Surrogate-model predictions

An extra Fe atom between lattice sites as a nearest neighbour of Y substituting for Hf in polar orthorhombic HfO2 was studied in estimated HSE06, where its pair binding energy for a Fermi level at the host's own trapped hole's level equals 0.5 eV.